A fitted model's guesses (not calculations).

## Dy2Ti2O7 (space group Fd-3m)
ML-PBE0 results
electronic contribution to the dielectric constant: 4.89

## molybdenum(100)–monolayer bismuth telluride interface
ML-r2SCAN+rVV10 with HSE06 band edges results
remark: this method failed a lab check
electron barrier height: -0.63 eV